Machine-learning estimates, not calculations

We ran surrogate r²SCAN on W migration by the interstitial mechanism in HfO2 (Pca21) (polar orthorhombic, charge 0) and found that its migration barrier is 2.17 eV. We ran ML-HSE on Cu migration by the interstitial mechanism in Y2O3 (Ia-3) (bixbyite, charge +2) and found that its migration barrier is 1.34 eV. We ran ML-r²SCAN on Bi migration by the interstitial mechanism in SnO (P4/nmm) (tetragonal, charge +1) and found that its migration barrier is 0.81 eV. When Hf migration by the vacancy mechanism in GaP (F-43m) (zinc-blende, on Ga's site, paired with a vacancy of Ga, charge -2) is calculated with ML-predicted r²SCAN, the migration barrier is 2.11 eV. We ran ML-predicted HSE on Sn interstitial migration in ZnTe (F-43m, cubic) (zinc-blende, -2 charge state) and found that its migration barrier is 1 eV. We ran ML-predicted r²SCAN on V_Ta-mediated S_Ta diffusion in Ta (Im-3m, cubic) (bcc) and found that its migration barrier is 1.14 eV. We ran estimated HSE on vanadium migration by the interstitial mechanism in LaAlO3 (R-3c) (rhombohedral, charge +2) and found that its migration barrier is 1.94 eV. When Mo interstitial migration in BAs (F-43m, cubic) (zinc-blende, +1 charge state) is calculated with ML-estimated r²SCAN, the migration barrier is 2.56 eV. We ran surrogate HSE on Re interstitial migration in SiO2 (P3221, trigonal) (α-quartz, +2 charge state) and found that its migration barrier is 0.98 eV. We ran ML-r²SCAN on V_O-mediated N_O diffusion in ZrO2 (P42/nmc, tetragonal) (tetragonal, +1 charge state) and found that its migration barrier is 1.16 eV. We ran surrogate r²SCAN on Al interstitial migration in Si (Fd-3m, cubic) (diamond-cubic, -1 charge state) and found that its migration barrier is 1.04 eV. When Ga interstitial migration in TiO2 (I41/amd, tetragonal) (anatase, +1 charge state) is calculated with ML-r²SCAN, the migration barrier is 1.05 eV. We ran ML-predicted r²SCAN on Mn migration by the interstitial mechanism in Ge (Fd-3m) (diamond-cubic, charge +1) and found that its migration barrier is 0.38 eV. We ran ML-r²SCAN on La interstitial migration in BeO (P63mc, hexagonal) (wurtzite, +3 charge state) and found that its migration barrier is 2.54 eV. We ran ML-HSE on B interstitial migration in Si2N2O (Cmc21, orthorhombic) (orthorhombic, +1 charge state) and found that its migration barrier is 1.39 eV. We ran ML-estimated HSE on V_N-mediated Br_N diffusion in GaN (P63mc, hexagonal) (wurtzite, -1 charge state) and found that its migration barrier is 4.38 eV. We ran ML-predicted r²SCAN on Bi interstitial migration in Cu2O (Pn-3m, cubic) (cuprite, +5 charge state) and found that its migration barrier is 1.4 eV. We ran ML-HSE on Cl interstitial migration in MgO (Fm-3m, cubic) (rock-salt, -1 charge state) and found that its migration barrier is 1.39 eV. We ran ML-estimated r²SCAN on V_Ni-mediated W_Ni diffusion in NiSi (Pnma, orthorhombic) (orthorhombic) and found that its migration barrier is 2.58 eV. We ran ML-r²SCAN on Fe migration by the vacancy mechanism in ZnO (P63mc) (wurtzite, on Zn's site, paired with a vacancy of Zn, charge +1) and found that its migration barrier is 1.48 eV. When F interstitial migration in ZnS (F-43m, cubic) (zinc-blende, +1 charge state) is calculated with estimated HSE, the migration barrier is 1.67 eV. When Pd interstitial migration in AlAs (F-43m, cubic) (zinc-blende, neutral) is calculated with ML-estimated r²SCAN, the migration barrier is 0.5 eV. When Pt migration by the interstitial mechanism in InP (F-43m) (zinc-blende, charge 0) is calculated with estimated r²SCAN, the migration barrier is 0.74 eV. We ran estimated r²SCAN on Si interstitial migration in YOF (R-3m, rhombohedral) (rhombohedral, +4 charge state) and found that its migration barrier is 2.2 eV. When Ta interstitial migration in GaAs (F-43m, cubic) (zinc-blende, +1 charge state) is calculated with estimated r²SCAN, the migration barrier is 1.57 eV. We ran estimated HSE on V_Cd-mediated Ti_Cd diffusion in CdTe (F-43m, cubic) (zinc-blende, neutral) and found that its migration barrier is 1.41 eV. We ran ML-predicted r²SCAN on V_Si-mediated Co_Si diffusion in TiSi2 (Fddd, orthorhombic) (C54) and found that its migration barrier is 1.13 eV. We ran surrogate r²SCAN on V_Si-mediated Mo_Si diffusion in SiC (P63mc, hexagonal) (4H, +3 charge state) and found that its migration barrier is 4.96 eV. When V_Sc-mediated Y_Sc diffusion in Sc2O3 (Ia-3, cubic) (bixbyite, -3 charge state) is calculated with estimated HSE, the migration barrier is 2.73 eV. When vanadium migration by the interstitial mechanism in Ga2O3 (C2/m) (β-phase, charge +1) is calculated with ML-estimated HSE, the migration barrier is 0.86 eV. When He interstitial migration in Au (Fm-3m, cubic) (fcc) is calculated with ML-predicted r²SCAN, the migration barrier is 0.16 eV. When Mn interstitial migration in GeO2 (P42/mnm, tetragonal) (rutile, neutral) is calculated with ML-predicted r²SCAN, the migration barrier is 0.35 eV.